# Learned estimates of DFT results (not first-principles results)

When KAu(NO3)4 [P21/c, monoclinic] is calculated with ML-r2SCAN meta-GGA, the formation energy per atom is -0.48 eV/atom.
When crystalline NbW in contact with HfO2 is calculated with ML-r2SCAN meta-GGA (remark: a learned potential made the glass), the work per unit area to separate the interface without relaxation is 3.01 J m⁻².
When a CaLu3BiMo3O16(01-1) slab [P-1, triclinic] (from the bulk band edges) is calculated with ML-r2SCAN meta-GGA, the ionization potential (IP) is 7.06 eV.
We ran ML-r2SCAN+U on YNi(TeO4)(OH)3 [Pnma, orthorhombic] and found that its hole effective mass is 5.8 m_0.
We ran ML-r2SCAN+rVV10 with HSE06 band edges on Pbcn W2C (101)/Fm-3m BaTe (100) (remark: this method failed a lab check) and found that its n-type Schottky barrier height is 0.28 eV.
We ran ML-r2SCAN meta-GGA on the amorphous SiO2/HfO2 interface modified by an oxide layer of 75 at.% Na and 25 at.% Pa on a cation basis (remark: a learned potential made the glass; this method failed a lab check; the HfO2 is largely crystalline) and found that its Vth change is -1.263 V.
When a Si atom occupying a B lattice site (Si_B) in Sr2BN2F [Pnma, orthorhombic] is calculated with ML-HSE06 hybrid DFT (remark: further charges may be stable), the E(+1/0) - E_VBM is 1.28 eV.
When a two-layer ZrTeS slab is calculated with ML-r2SCAN+rVV10 (remark: this method failed a lab check), the interfacial work of separation is 0.283 J m⁻².